an ML model of a dielectric-dependent hybrid + SOC predicts that the interface of β-Al$_{0.25}$In$_{0.5}$Ga$_{1.25}$O$_{3}$ with β-AlGaO$_{3}$ on β-Ga$_{2}$O$_{3}$(001) (remark: this method failed a lab check) has a valence band offset of β-Al$_{0.25}$In$_{0.5}$Ga$_{1.25}$O$_{3}$ with respect to β-AlGaO$_{3}$ of 0.30 eV.

an ML model of a dielectric-dependent hybrid + SOC gives the interface of CaSnO$_{3}$ with LaSc$_{x}$In$_{1-x}$O$_{3}$ (x = 0.5) on BaTiO$_{3}$(001) (remark: this method failed a lab check) a valence band offset of CaSnO$_{3}$ with respect to LaSc$_{0.5}$In$_{0.5}$O$_{3}$ of -0.80 eV.

an ML model of a dielectric-dependent hybrid + SOC predicts that the interface of BiInO$_{3}$ with La$_{x}$Bi$_{1-x}$ScO$_{3}$ (x = 0.5) on KTaO$_{3}$(001) (remark: this method failed a lab check) has a valence band offset of BiInO$_{3}$ with respect to La$_{0.5}$Bi$_{0.5}$ScO$_{3}$ of 0.02 eV.

an ML model of a dielectric-dependent hybrid + SOC gives the interface of La$_{x}$Bi$_{1-x}$InO$_{3}$ (x = 0.5) with Sr$_{x}$Pb$_{1-x}$ZrO$_{3}$ (x = 0.5) on SrZr$_{0.75}$Sn$_{0.25}$O$_{3}$(001) (remark: this method failed a lab check) a valence band offset of La$_{0.5}$Bi$_{0.5}$InO$_{3}$ with respect to Sr$_{0.5}$Pb$_{0.5}$ZrO$_{3}$ of -0.17 eV.

an ML model of a dielectric-dependent hybrid + SOC gives the interface of Ba$_{0.5}$Pb$_{0.5}$Ti$_{0.5}$Ge$_{0.5}$O$_{3}$ with LaAl$_{x}$Sc$_{1-x}$O$_{3}$ (x = 0.75) on BaTiO$_{3}$(001) (remark: this method failed a lab check) a valence band offset of Ba$_{0.5}$Pb$_{0.5}$Ti$_{0.5}$Ge$_{0.5}$O$_{3}$ with respect to LaAl$_{0.75}$Sc$_{0.25}$O$_{3}$ of 0.59 eV.

an ML model of a dielectric-dependent hybrid + SOC predicts that the interface of KTaO$_{3}$ with Sr$_{x}$Pb$_{1-x}$SnO$_{3}$ (x = 0.5) on GdScO$_{3}$(001) (remark: this method failed a lab check) has a valence band offset of KTaO$_{3}$ with respect to Sr$_{0.5}$Pb$_{0.5}$SnO$_{3}$ of -0.68 eV.

an ML model of a dielectric-dependent hybrid + SOC gives the interface of LaAlO$_{3}$ with CaSn$_{x}$Ge$_{1-x}$O$_{3}$ (x = 0.75) on SrTiO$_{3}$(001) (remark: this method failed a lab check) a valence band offset of LaAlO$_{3}$ with respect to CaSn$_{0.75}$Ge$_{0.25}$O$_{3}$ of 0.63 eV.

an ML model of a dielectric-dependent hybrid + SOC predicts that the interface of BaSnO$_{3}$ with K$_{0.5}$Na$_{0.5}$Ta$_{0.25}$Nb$_{0.75}$O$_{3}$ on KTa$_{0.5}$Nb$_{0.5}$O$_{3}$(001) (remark: this method failed a lab check) has a valence band offset of BaSnO$_{3}$ with respect to K$_{0.5}$Na$_{0.5}$Ta$_{0.25}$Nb$_{0.75}$O$_{3}$ of -0.52 eV.